At the ML-r2SCAN+rVV10 level, a-(HfO₂)₀.₅₄(PbO)₀.₂₂(GeO₂)₀.₁₄(ZrO₂)₀.₁ (remark: a learned potential made the glass) shows an E_form of -3.04 eV per atom.
According to ML-r2SCAN+rVV10, KYZnBr6 (space group P-31c) has an effective mass of electrons of 1.06 mₑ.
According to ML-r2SCAN+rVV10, W(110) on a TiO2-terminated SrTiO₃(001) substrate (remark: this method failed a lab check) has a W_sep of 2.30 J/m^2.
According to ML-r2SCAN+rVV10, a-(TeO₂)₀.₉₀₇(Lu₂O₃)₀.₀₉₃ (remark: a learned potential made the glass) has a Young's modulus of 47.2 GPa.
According to ML-r2SCAN+U, monoclinic HgLaMnO₆Ti (space group Pc, no. 7) has an effective mass of electrons of 1.33 mₑ.
At the ML-r2SCAN with HSE06 band edges level, a Li_Ca center in gittinsite (CaO₇Si₂Zr) (remark: further charges may be stable) shows a (0/−) CTL above the VBM of 1.46 eV.
According to ML-HSE06 with spin-orbit coupling, hexagonal MgRu₂Se₅ (space group P6₃/mmc, no. 194) has a predicted band-gap energy of 0.19 eV.
According to ML-r2SCAN+rVV10, triclinic Mo₂O₁₁Sb₂ (space group P1, no. 1) has a predicted band-gap energy of 2.25 eV.
At the ML-r2SCAN+rVV10 with HSE06 band edges level, Pt₃Sn(111) on a CaO(110) substrate shows a Schottky barrier to the conduction band of 2.53 eV.
At the ML-r2SCAN+rVV10 with HSE06 band edges level, the SnSe(100) [Pnma]/ErB₃N₄(010) [Cm] [wurtzite (11-20)] heterointerface (remark: 4f levels left out) shows a valence band offset Ev(SnSe) − Ev(ErB₃N₄) of 1.34 eV.
At the ML-r2SCAN+D3 level, a-Ge₂₉Se₂₀S₅₁ (remark: a learned potential made the glass) shows a predicted band gap excluding tail states of 2.18 eV.
According to ML-r2SCAN+U, tetragonal MoO₇Si₂ (space group P4/mnc, no. 128) has a bulk modulus B0 of 48.7 GPa.
At the ML-r2SCAN+U level, hexagonal MnO₁₂W₃ (space group P6₃/m, no. 176) shows an elastic shear modulus of 33.4 GPa.
At the ML-r²SCAN level, orthorhombic Cu₂Ge₃Zn₄ (space group Pnma, no. 62) shows an orientation-averaged linear expansion coefficient α(300 K) of 19.7 10⁻⁶/K.
According to ML-r²SCAN, V₃B₂/GaP(110) has an interface energy per unit area of 1.24 J/m^2.
At the ML-r2SCAN+rVV10 level, a-(HfO₂)₀.₈₅₇(Al₂O₃)₀.₀₉₉(TiO₂)₀.₀₄₄ (remark: a learned potential made the glass) shows an E_form of -3.63 eV per atom.
At the ML-r²SCAN level, tetragonal GaMn₂Si (space group P4/mmm, no. 123) shows an intrinsic resistivity at 300 K of 20.6 μΩ cm.
At the ML-r2SCAN with HSE06 band edges level, ScPd₃/BeTe(110) (remark: this method failed a lab check) shows a Schottky barrier to the conduction band of 1.67 eV.
At the ML-r2SCAN+rVV10 level, Mo(110) on a TiO2-terminated BaTiO₃(001) substrate (remark: this method failed a lab check) shows a W_sep of 2.52 J/m^2.
At the ML-r2SCAN+rVV10 level, hexagonal Al₂Fe₃Ge (101̄3) (space group P6₃/mmc, no. 194) shows an electron work function of 4.35 eV.
At the ML-r2SCAN+rVV10 level, Co(0001) [P6₃/mmc] with a Zr(101̄0) [P6₃/mmc] overlayer (remark: this method failed a lab check) shows a W_sep of 4.12 J/m^2.
According to ML-r²SCAN, orthorhombic CeN₆Ti₄ (space group Cmcm, no. 63) has a predicted band-gap energy of 0.00 eV.
At the ML-r²SCAN level, tetragonal NbZr (space group P4/nmm, no. 129) shows an E_f of 0.08 eV per atom.
According to ML-r²SCAN, amorphous Ge13Te34Se53 (remark: a learned potential made the glass) has an εs of 15.7.